## monoclinic Tl2Ag(CO3)2 (C2/m)
ML-r²SCAN results
electron band mass: 0.87 m₀

## monoclinic Na2Ba2PoO6 (C2/m)
ML-r²SCAN results
electron band mass: 0.64 m₀

## orthorhombic BiZnAlSe4 (Imma)
ML-r²SCAN results
electron band mass: 0.230 m₀

## monoclinic Ba8Si7O22 (C2/m)
ML-r2SCAN+U results
electron band mass: 0.49 m₀

## cubic ordered Lu2Te1.5S1.5 (I2_13)
ML-r2SCAN+rVV10 results
electron band mass: 0.65 m₀

## trigonal K3Zn2FeF9 (P-3m1)
ML-r²SCAN results
electron band mass: 0.51 m₀

## KAgPaTe3 (P21/m)
ML-r2SCAN+rVV10 results
electron band mass: 13.1 m₀

## BaNaTaI2Cl4O7 (P-1)
ML-r2SCAN+rVV10 results
electron band mass: 2.9 m₀

## triclinic CsK3Al2AgHg6I11 (P1)
ML-r2SCAN+rVV10 results
electron band mass: 0.82 m₀

## Y3InW6O24 (Ia-3d)
ML-r²SCAN results
electron band mass: 2.06 m₀

## monoclinic SrRh2F8 (C2/m)
ML-r²SCAN results
electron band mass: 2.72 m₀

## orthorhombic Rb4OF2 (Pbam)
ML-r2SCAN+rVV10 results
electron band mass: 0.47 m₀